Estimates for ideal, clean interfaces

ML-predicted r2SCAN+rVV10 run on Pd2Si(11−21) with a Fe(110) overlayer (remark: this method has passed no lab check, and failed one on pairs that react) finished: W_sep = 3.89 J m⁻²
ML-predicted r2SCAN+rVV10 run on CdBr2(0001) [P63mc] on GaAs(111)A [F-43m] finished: W_sep = 0.28 J m⁻²
ML-predicted r2SCAN+rVV10 run on ScPO4(100) with a Pd(001) overlayer (remark: this method failed a lab check: a work of adhesion's change between two substrates) finished: W_sep = 0.82 J m⁻²
ML-predicted r2SCAN+rVV10 run on PdGe(011) [Pnma] on Ca2AsI(0001) [R-3m] (remark: this method failed a lab check: work of separation) finished: W_sep = 0.32 J m⁻²